Estimated by a model fitted to DFT

We ran estimated r2SCAN+rVV10 on Cmcm TiSi2(010) on Pnma Ni2Si(101) and found that its ideal work of separation is 3.76 J m⁻².

When Sr₃BiN(100) with a ZrN(100) overlayer is calculated with estimated r2SCAN+rVV10 (remark: this method failed a lab check: work of separation), the ideal work of separation is 1.2 J m⁻².

When SrN₆(001) with a CoO(100) overlayer is calculated with estimated r2SCAN+rVV10, the ideal work of separation is 0.75 J m⁻².

We ran estimated r2SCAN+rVV10 on Fd-3m Pd13Te3(111) on P-31m Ta2N(0001) and found that its ideal work of separation is 4.52 J m⁻².

We ran estimated r2SCAN+rVV10 on Ag₃Sn(021) with a Sn(110) overlayer and found that its ideal work of separation is 1.26 J m⁻².

When Pd₁₃Te₃(100) with a tetragonal YSi₂(001) overlayer is calculated with estimated r2SCAN+rVV10, the ideal work of separation is 3.79 J m⁻².

When AlGaN₂(010) [wurtzite (10-10)] with an YSe(100) overlayer is calculated with estimated r2SCAN+rVV10 (remark: this method failed a lab check: work of separation), the ideal work of separation is 1.47 J m⁻².

When Si₂N₂O(100) with a MoSe₂(0001) overlayer is calculated with estimated r2SCAN+rVV10, the ideal work of separation is 0.39 J m⁻².

We ran estimated r2SCAN+rVV10 on Hf₂Ge(112) with a WB₂(0001) overlayer and found that its ideal work of separation is 4.56 J m⁻².

We ran estimated r2SCAN+rVV10 on NbAu₂(112̄0) with a tetragonal YSi₂(103) overlayer and found that its ideal work of separation is 2.85 J m⁻².

When CuAu(101) on MgWO4(−111) (wolframite structure) is calculated with estimated r2SCAN+rVV10 (remark: this method failed a lab check: a work of adhesion's change between two substrates), the ideal work of separation is 0.6 J m⁻².

We ran estimated r2SCAN+rVV10 on MoN(112̄0) with a NiAs(101̄0) overlayer and found that its ideal work of separation is 2.03 J m⁻².

When Zr₃GeO₈(101) with a NbTe₄(100) overlayer is calculated with estimated r2SCAN+rVV10 (remark: this method failed a lab check: work of separation), the ideal work of separation is 0.57 J m⁻².

When KCl(100) with a LaCu₂(0001) overlayer is calculated with estimated r2SCAN+rVV10 (remark: this method failed a lab check: work of separation), the ideal work of separation is 0.32 J m⁻².

When Co₂B(101) with a NiB(010) overlayer is calculated with estimated r2SCAN+rVV10, the ideal work of separation is 3.75 J m⁻².

We ran estimated r2SCAN+rVV10 on MgF₂(100) with a body-centered cubic W(110) overlayer (remark: this method failed a lab check: work of separation) and found that its ideal work of separation is 0.79 J m⁻².